About these data: all values are estimated by a machine-learned model of the named method and are neither calculated nor measured. Some random noise has been added.

For a single Se3V defect in diamond cubic silicon after capturing a single Nb interstitial, we find the surrogate HSE06 incremental binding energy (separate cluster and interstitial minus the combined complex, all neutral) to be 1.5 eV.
Surrogate HSE06 predicts the interstitial trapping energy for an extra Ti atom between lattice sites added to a single Zn2V defect in Si (remark: all defects neutral) to be 2.36 eV.
Q: What is the surrogate HSE06 trap binding energy (last interstitial only, all species neutral, positive if trapped) for interstitial H bound to the dopant-decorated vacancy Mg4V in Si? A: about 2.7 eV.
The value we adopt for the surrogate HSE06 binding energy of the added interstitial of the Li interstitial attached to a vacant site bordered by four Se in substitutional positions in diamond-cubic Ge (Fd-3m) (remark: all defects neutral) is 1.8 eV.
Using surrogate HSE06, we find that the binding energy of the added interstitial for an interstitial Nb atom trapped by a monovacancy with four In substituted in its first shell in Si-I (remark: all defects neutral) is 0.87 eV.
The value we adopt for the surrogate HSE06 binding energy (positive if they attract) (between neutral defects) of Ru on Si's site next to interstitial Ni in zinc-blende SiGe (F-43m, an ordered alloy) is 1.3 eV.
In the case of a defect pair of nitrogen in an interstitial position and chromium in an interstitial position (N<sub>i</sub>–Cr<sub>i</sub>) in diamond-cubic germanium, the complex binding energy (neutral defects, positive = bound) from surrogate HSE06 is about 2.6 eV.
The surrogate HSE06 number for the overall binding energy of a complex of one vacancy and two Te and one Mg on adjoining lattice sites in diamond-cubic Ge (Fd-3m) (remark: all defects neutral) is 6.5 eV.
We report the surrogate HSE06 pairing energy (> 0 is attractive) for neutral pair from neutral constituents for a pair made of a hafnium interstitial defect and tungsten substituting for silicon (Hf(i)–W(Si)) in zinc-blende SiGe (long-range-ordered alloy) as 2.4 eV.
For the neutral-interstitial binding energy for the defect in silicon (Si) made by adding interstitial Hf to a monovacancy with two C substituted in its first shell, the surrogate HSE06 value is 5.5 eV.
Entry for the Cu_i defect added to the dopant-decorated vacancy C2V in germanium (Ge): surrogate HSE06 incremental binding energy (separate cluster and interstitial minus the combined complex, all neutral) = 3.9 eV.
Question: For the (H_Si + Ba_Si) complex in diamond cubic elemental silicon, what is the association energy for neutral defects (energy released on pairing) in surrogate HSE06? Answer: 2.9 eV.
Surrogate HSE06 puts the E_bind (energy released on pairing) for neutral defects for the complex formed by Zn at an interstitial site and a Ru-on-Ge substitution in zinc blende Si0.5Ge0.5 (ordered arrangement of the alloy atoms) at about 2.0 eV.
Based on surrogate HSE06, the vacancy-dopant cluster binding energy (amount by which the neutral cluster lies below all its isolated neutral parts) for a cluster of two Si and one Bi substituted next to a vacancy in Ge is estimated at about 1.8 eV.
For interstitial Cr trapped by a single Al3V defect in diamond cubic silicon (Fd-3m), the surrogate HSE06 trapping energy (energy released when the neutral cluster binds one more neutral interstitial) is 2.15 eV.
For the pairing energy for neutral pair from neutral constituents (positive means attraction) of the Ag_Ge-In_Si associate in zinc-blende SiGe (ordered alloy), surrogate HSE06 yields 0.3 eV.
The surrogate HSE06 prediction for the binding energy (positive if they attract) (between neutral defects) of Cd on Ge's site next to Re on Ge's site in diamond-cubic Ge (Fd-3m) is -0.10 eV.
The surrogate HSE06 functional places the binding energy (positive if they attract) (between neutral defects) for W on Ge's site next to Zn on Ge's site in diamond-cubic Ge (Fd-3m) at about -0.15 eV.
